| crystal | functional | remark | work of separation (WoS) [J/m2] |
|---|---|---|---|
| Ru (101̄1) [P6₃/mmc] on an Ag₂BaSnSe₄ (001) [I222] substrate | ML-r²SCAN+rVV10 | this method failed a lab check | 2.2 |
| MnPt (001) [P4/mmm] on a Sr₂Sn (001) [Pnma] substrate | ML-r²SCAN+rVV10 | this method failed a lab check | 2.2 |
| CdS (110) [F4̄3m] on a CaCl₂ (100) [Pnnm] substrate | ML-r²SCAN+rVV10 | this method failed a lab check | 0.5 |
| BaAgP (101̄0) [P6₃/mmc] on a NiO (100) [Fm3̄m] substrate | ML-r²SCAN+rVV10 | this method failed a lab check | 0.8 |
| I4/mmm Pa(110) on P4/nmm AgLaOS(001), fit 2 | ML-r²SCAN+rVV10 | this method failed a lab check | 2.1 |
| AgCd₂GaS₄ (100) [Pmn2₁] on a SrPd₅ (101̄0) [P6/mmm] substrate | ML-r²SCAN+rVV10 | this method failed a lab check | 1.9 |
| GdTaO₄ (001) [P2/c] on a CdAs₂ (100) [I4₁22] substrate | ML-r²SCAN+rVV10 | this method failed a lab check | 0.6 |
| Fm-3m NbC(100) on Fm-3m SrS(100) | ML-r²SCAN+rVV10 | this method failed a lab check | 0.6 |
| Cu₃Al (100) [Pmmn] on a Ba₂ZnO₃ (010) [C2/c] substrate | ML-r²SCAN+rVV10 | this method failed a lab check | 0.6 |
| P-3m1 MgBr2(0001) on I4122 CdAs2(100) | ML-r²SCAN+rVV10 | this method failed a lab check | 0.2 |
| P63/mmc Sr(10-10) on P21 HfZrO4(001) [ferroelectric hafnia (100)] | ML-r²SCAN+rVV10 | this method failed a lab check | 1.3 |
| Pm-3m LaB6(111) on I-42d CuInS2(101) | ML-r²SCAN+rVV10 | this method failed a lab check | 0.9 |